formula & symmetry & case & functional & remark & result \\
\hline
Sr$_{6}$Ca$_{2}$Ti$_{3}$GeO$_{16}$ & P2$_{1}$/m, monoclinic & - & ML-DFT (r2SCAN) & - & clamped-ion dielectric permittivity ε(∞) 4.2 \\
ScAs$_{2}$S$_{5}$ & P2, monoclinic & - & ML-r2SCAN+rVV10 & - & bulk modulus 23 GPa \\
Ca$_{3}$PdPt & P$\bar{4}$m2, tetragonal & - & ML-DFT (r2SCAN) & - & intraband plasma frequency 2.9 eV \\
Mg$_{2}$Te$_{3}$ & R$\bar{3}$c, rhombohedral & - & ML-r2SCAN+rVV10 & - & enthalpy of formation -0.7 eV per atom \\
SrMnRhAs$_{2}$(111) surface & I$\bar{4}$m2, tetragonal & - & an ML model of the study of adsorption in HSE06+D4 (starting from r2SCAN's structures) & - & energy of adsorption of oxygen from D4-corrected HSE06 0.0 eV \\
Ag(BF4)3 & R3c & - & ML-r2SCAN+U & without LO-TO splitting & maximum zone-center phonon frequency (no LO-TO splitting) 1196 cm-1 \\
C10H8O8Zn & C2/c & (010) surface, from the bulk band edges & ML-DFT (r2SCAN) & - & IP 6.1 eV \\
TlCaHfF$_{7}$ & Cmcm, orthorhombic & - & ML-DD-RSH-CAM with spin-orbit coupling & - & estimated bandgap 9.0 eV \\
Be2NOF5 & P212121 & (100) surface & ML-r2SCAN+rVV10 & - & IP 8.9 eV \\
junction between In$_{0.1875}$Al$_{0.8125}$As$_{0.75}$P$_{0.25}$ and Al$_{0.625}$Ga$_{0.375}$As (substrate: Al$_{0.625}$Ga$_{0.375}$As(001)) & - & - & ML-HSE06 with spin–orbit coupling & this method failed a lab check & electron barrier from In$_{0.1875}$Al$_{0.8125}$As$_{0.75}$P$_{0.25}$ into Al$_{0.625}$Ga$_{0.375}$As 0.2 eV \\
a-HfO$_{2}$ with a crystalline MoNbC$_{2}$ overlayer, interfacial oxygen 2 nm⁻² & - & - & ML-DFT (r2SCAN) & a learned potential made the glass & W$_{sep}$ (unrelaxed) 2.8 J m⁻² \\
K2OsO4 & C2/m & - & ML-DFT (r2SCAN) & - & hole eff. mass 13 m_e \\